Estimated by a model fitted to DFT

WS2 (0001) (P6_3/mmc)/AlInP2 (100) (P-4m2) [zincblende (110)] interface by ML-estimated r2SCAN+rVV10 -> work of separation 0.26 J m⁻²
R-3m PdCoO2(01-15) on P63/mmc SrCuAs(0001) by ML-estimated r2SCAN+rVV10 (remark: this method failed a lab check: work of separation) -> work of separation 1.71 J m⁻²
TiSi (110) (Pnma)/ZrW2 (100) (Fd-3m) interface by ML-estimated r2SCAN+rVV10 -> work of separation 4.24 J m⁻²
V (111) (Im-3m)/Ba2Bi2O5 (100) (P2_1/c) interface by ML-estimated r2SCAN+rVV10 (remark: this method failed a lab check: work of separation) -> work of separation 2.37 J m⁻²
Ni (001) deposited on TeO2 (101) by ML-estimated r2SCAN+rVV10 (remark: this method failed a lab check: a work of adhesion's change between two substrates) -> work of separation 1.55 J m⁻²
Cu3Al (100) (Pmmn)/NiGe (001) (Pnma) interface by ML-estimated r2SCAN+rVV10 -> work of separation 2.58 J m⁻²
TiIr3 (110) (Pm-3m)/YAlO3 (100) (Pnma) interface by ML-estimated r2SCAN+rVV10 (remark: this method failed a lab check: work of separation) -> work of separation 2.58 J m⁻²
CeO2 (111) (Fm-3m)/ZnFe2O4 (111) (Fd-3m) interface by ML-estimated r2SCAN+rVV10 -> work of separation 1.1 J m⁻²
P63/mmc V2AlC(0001) on P-6m2 TaN(11-20) by ML-estimated r2SCAN+rVV10 -> work of separation 4.88 J m⁻²
LaGa2 (10-12) (P6/mmm)/Ge (100) (Fd-3m) interface by ML-estimated r2SCAN+rVV10 (remark: this method failed a lab check: work of separation) -> work of separation 2.08 J m⁻²
Cu (100) (Fm-3m)/YOF (0001) (R-3m) interface by ML-estimated r2SCAN+rVV10 (remark: this method failed a lab check: work of separation) -> work of separation 0.47 J m⁻²
ZrH2 (101) (I4/mmm)/YB2 (10-10) (P6/mmm) interface by ML-estimated r2SCAN+rVV10 -> work of separation 3.8 J m⁻²